This document contains no calculations or measurements, only machine-learned estimates of what each named method would give. Some random noise has been added.

Surrogate HSE06 predicts the binding energy (positive if they attract) (between neutral defects) for C at the Si position complexed with Li at the Si position in zinc-blende SiGe (an ordered alloy) to be 0.3 eV.
For a system consisting of a dopant-vacancy complex of composition As2V in Si (elemental silicon) after capturing an extra Li atom between lattice sites, the surrogate HSE06 trap binding energy (last interstitial only, all species neutral, positive if trapped) is about 1.7 eV.
Next is a single Co interstitial added to a vacancy decorated with two N on adjacent substitutional sites in Si-I, where surrogate HSE06 puts the trap binding energy (last interstitial only, all species neutral, positive if trapped) at 1.8 eV.
We report the surrogate HSE06 interstitial detachment energy (cost of moving the added interstitial far from the cluster, all species neutral) for a complex of one vacancy and three Bi on adjoining lattice sites in Si with a single W interstitial attached as 1.17 eV.
With surrogate HSE06, the binding energy (> 0 is attractive) for neutral defects for In on the Ge site next to vanadium on the Si site in zinc blende SiGe (long-range-ordered alloy) is about 1.07 eV.
Here the stepwise interstitial binding energy for the vacancy-dopant cluster P3V in Si after capturing a single Na interstitial (remark: all defects neutral) is given by surrogate HSE06 as about 3.0 eV.
Result for Sc at the Si position complexed with Al at the Si position in zinc-blende SiGe (an ordered alloy), surrogate HSE06 level, E_bind (neutral defects, energy released on pairing): 0.22 eV.
